ML estimates for real and hypothetical materials (not first-principles results).

crystal; symmetry; system; method; remark; result
C8H10CoN4O6Se2; P-1; -; ML-r²SCAN+rVV10; -; predicted band gap 1.5 eV
In0.3125Al0.5Ga0.1875N–In0.1875Al0.4375Ga0.375N heterointerface on Mg0.125Zn0.875O(10−10); -; -; ML-HSE06 + SOC; this method failed a lab check; VBM of the first layer relative to the second layer 0.0 eV
Cu2SnTaTe5; C2221; -; ML-r²SCAN+rVV10; -; modulus of rigidity (G) 16 GPa
PrSiI; P-3m1; (0001) facet; ML-r²SCAN+rVV10; -; surface energy per unit area 0.1 J/m^2
TiH3Se2; P4/nmm; -; ML-vdW-DF3-opt2; -; predicted band gap 0.0 eV
Pu6Mn2InIr4Rh2; R-3m; -; ML-r²SCAN; -; formation enthalpy -0.6 eV atom⁻¹
I4/mcm Hf2Si(211) on P63/mmc InGaO3(10-12); -; -; ML-r²SCAN+rVV10 with HSE06 band edges; this method failed a lab check; Ec − EF at the interface -0.3 eV
AlCl3; Cmcm; (111) surface, from the bulk band edges; ML-HSE06; -; E_vac − E_VBM 9.0 eV
YPt2 on Si(110); -; -; ML-r²SCAN; -; interfacial energy per unit area (γ_int) 0.0 J/m^2
amorphous Ti0.63Bi0.37O1.81; -; -; ML-r²SCAN+rVV10; a learned potential made the glass; mass density (ρ) 6.1 g cm⁻³
Ti4TaC3N2; I4/mmm; (110) facet; ML-r²SCAN; -; work function φ 3.4 eV
Rb2NiTeO6; P-3m1; -; ML-r²SCAN; without LO-TO splitting; maximum zone-center phonon frequency (no LO-TO splitting) 709 1/cm
Zn2HgGeSe3; P3m1; (0001) surface; ML-r²SCAN; -; surface energy per unit area 0.2 J/m^2
MnPd3; I4/mmm; (112) facet; ML-r²SCAN; -; surface energy per unit area 1.6 J/m^2
CsLiUS3; Cmcm; -; ML-HSE06; -; predicted band gap 2.6 eV
GdAgCr2O8; I-4m2; 300 K; ML-r²SCAN; -; isotope-pure lattice thermal conductivity (LTC) 1.9 W/(m K)
Er3CuSnS7; P63; N on S's site; ML-HSE06; "further charges may be stable; 4f levels left out"; (−1/0) CTL above the VBM 0.7 eV
AgIn3P2Se2; P-4m2; Sb on P's site; ML-HSE06; further charges may be stable; (−1/0) CTL above the VBM 1.3 eV
Y7LuFe8O24; R-3c; -; ML-r²SCAN+U; -; formation enthalpy -2.8 eV atom⁻¹
Pm-3m FeCo (110)/Fddd SrN6 (011) interface; -; -; ML-r²SCAN+rVV10; this method failed a lab check; ideal work of separation 1.2 J/m^2
Ag2BiAsTe4; P4/mmm; -; ML-PBEsol; -; formation enthalpy 0.0 eV atom⁻¹
NiSi on an AlGaAs2 (001) substrate; -; -; ML-r²SCAN; -; interfacial energy per unit area (γ_int) 1.4 J/m^2
Cs3NbTe4; I-4m2; -; ML-r²SCAN+rVV10; -; effective hole mass 1.2 m_0
ordered Cd0.5Zn0.5Cl2; I41cd; (100) facet; ML-r²SCAN; -; E_vac − E_VBM 7.7 eV